Estimates, from a fitted model

Columns: ML-estimated bulk modulus B [GPa]; ML-estimated Young's modulus [GPa]
Cu$_{0.95}$Ni$_{0.05}$WO$_{4}$ = 140 154
Sn$_{7}$Cd$_{3}$ = 45 45.0
Nd$_{4}$Zn$_{3}$O$_{10}$ [P2$_{1}$/c] = 140 159
Zr$_{0.9}$Ti$_{0.1}$ = 90 96
Au$_{0.03}$Ir$_{0.97}$ = 350 474
CsBO$_{3}$ = 24 22.3
FeIO = 35 49.2
Rb2TiF6 = 24 35.7
SrW$_{3}$O$_{10}$ = 90 118
LuOs4P12 = 200 262
Nb$_{0.23}$Te$_{2}$Mo$_{0.77}$ = 42 63
Cr$_{3}$P$_{4}$H$_{8}$Cl$_{2}$O$_{12}$F$_{4}$ = 26 43.5
Y2Te4O11 = 60 83
Ru$_{0.24}$Fe$_{0.76}$ = 180 251
Ni$_{2}$W [P6/mmm] = 260 304
P$_{3}$Ru = 170 286
Al4Dy2O9 = 190 275
Al$_{4}$Cr$_{2}$O$_{9}$ = 220 338
Yb3Te4 = 48 56
KFeSb = 30 42.6
MoAs = 180 265
Ti5In5O17 = 200 230
BaSm$_{2}$Al$_{2}$O$_{7}$ = 160 239
SrLaBrO2 = 64 85
Co$_{2}$WSe$_{6}$ = 57 84
NdZn$_{2}$ClO$_{4}$ = 90 91
NdSi₀.₇₃Al₀.₂₇Ge = 79 105
Tl$_{3}$Ga$_{6}$Fe$_{17}$Pt$_{6}$ = 140 129
LiCoTe$_{3}$ = 47 51
AgTa(VO$_{4}$)$_{2}$ = 90 91
Na2Cd3C7O9 = 51 53
In4Hf = 69 78